* PtBa (F-43m): ML-HSEsol electronic dielectric constant 10.4
* film of YIr on 6H-SiC(0001): ML-r²SCAN with HSE06 band edges (remark: this method failed a lab check) n-type SBH 1.10 eV
* monoclinic Cl$_{4}$F$_{2}$Fr$_{2}$Mo (No. 12): ML-r²SCAN+U+rVV10 hole mass 10.7 m_0
* SrV2O6 (Pbcn), interstitial V: ML-r²SCAN with HSE06 band edges (remark: further charges may be stable) ε(0/−) − E$_{v}$ 3.18 eV
* film of TaRh$_{3}$ on diamond(111): ML-r²SCAN with HSE06 band edges (remark: this method failed a lab check) n-type SBH 4.26 eV
* monoclinic BiCa$_{2}$F (No. 14), $\mathrm{Sn_{Bi}}$: ML-r²SCAN+rVV10 with HSE06 band edges (remark: further charges may be stable) ε(0/−) − E$_{v}$ 0.48 eV
* amorphous Hf$_{0.66}$Lu$_{0.34}$O$_{1.519}$N$_{0.207}$: ML-r²SCAN+rVV10 (remark: a learned potential made the glass) dens. 9.57 g cm⁻³
* orthorhombic F$_{18}$KMg$_{4}$Rh$_{3}$ (No. 17): ML-DFT (r2SCAN) hole mass 29.3 m_0
* orthorhombic ordered InAs$_{0.25}$P$_{0.75}$ (No. 38), interstitial As diffusion, ion charge: 2, path: the easiest: ML-HSE06 on a learned potential's paths diffusion energy barrier 0.74 eV
* Li3Fe2P3Se8S4 (R-3): ML-r²SCAN+U rigidity modulus 11.7 GPa
* hexagonal FNa (No. 194), (10$\bar{1}$0) slab, from the bulk band edges: ML-hybrid DFT (HSE06) ionization potential (IP) 7.96 eV
* orthorhombic K$_{7}$O$_{27}$Sr$_{14}$ (No. 71): ML-r²SCAN+U rigidity modulus 28.6 GPa
* Zr18Ti5Sn6MoRu3 (P-62m): ML-DFT (r2SCAN) estimated band gap E$_{g}$ 0.00 eV
* orthorhombic As$_{2}$Ga$_{3}$GeSb (No. 31), (230) slab: ML-r²SCAN+rVV10 γ$_{surf}$ 0.79 J/m²
* a-Ga$_{0.6}$Si$_{0.4}$O$_{1.24}$N$_{0.31}$ on a GaN substrate: ML-r²SCAN with hybrid band edges (remark: a learned potential made the glass; this method failed a lab check) conduction band offset ΔE$_{c}$ (positive if lower in GaN) 1.48 eV
* PbTeS3 (Pnma): ML-r²SCAN+rVV10 estimated band gap E$_{g}$ 1.37 eV
* As(0001) contact to monolayer HfS$_{2}$: ML-r²SCAN+rVV10 work of separation without relaxation 0.28 J/m²
* cubic TiIr$_{3}$(100) on TaN(10$\bar{1}$1) [P$\bar{6}$m2]: ML-r²SCAN+rVV10 (remark: this method failed a lab check) work of separation W$_{sep}$ 5.86 J/m²
* monoclinic Al$_{2}$Ge$_{2}$O$_{11}$Sr$_{2}$Ti (No. 14): ML-DFT (r2SCAN) hole mass 6.8 m_0
* HgRe2O8 (P-3): ML-r²SCAN+rVV10 ΔE$_{f}$ -1.49 eV atom⁻¹
* monoclinic Ga$_{4}$O$_{7}$Sr (No. 7): ML-r²SCAN+rVV10 effective mass of electrons 0.37 m_0
* Hf3Sc3NbTe16W (P4/nmm), (001) surface: ML-r²SCAN+rVV10 WF 5.16 eV
* monoclinic Ag$_{2}$BeGeSe$_{2}$Sn$_{2}$ (No. 5), $\mathrm{Vac_{Ag}}^{0}$, silver chemical potential at its upper limit: ML-r²SCAN+rVV10 E$_{form}$ 0.32 eV
* Ag3NbSeS3 (R3m): ML-DFT (r2SCAN) electronic dielectric constant 4.93
* hexagonal C$_{3}$O$_{9}$Y$_{2}$ (No. 193), (10$\bar{1}$0) slab: ML-DFT (r2SCAN) ionization potential (IP) 7.26 eV
* amorphous Ga$_{28}$Se$_{72}$ (at.%): an ML model of a learned potential dens. 4.44 g cm⁻³
* TmBaCa2 (Pm), neutral Ca vacancy, Ca-rich: ML-DFT (r2SCAN) E$_{form}$ 1.03 eV
* Ba2SrPd2 (Immm): ML-DFT (r2SCAN) estimated band gap E$_{g}$ 0.00 eV
* BiSnF7 (P21): ML-DFT (r2SCAN) (remark: without LO-TO splitting) maximum zone-center phonon frequency (no LO-TO splitting) 609 1/cm
* film of Er$_{5}$Ga$_{3}$ on AlGaN$_{2}$(10$\bar{1}$0): ML-DFT (r2SCAN) interfacial energy -0.43 J/m²
* monoclinic AlCa$_{3}$ScSiTe$_{8}$ (No. 11), (10$\bar{1}$) slab: ML-DFT (r2SCAN) γ$_{surf}$ 0.27 J/m²
* amorphous As65Y35 oxynitride with 40% N: ML-DFT (r2SCAN) (remark: a learned potential made the glass) ΔE$_{form}$ -1.86 eV atom⁻¹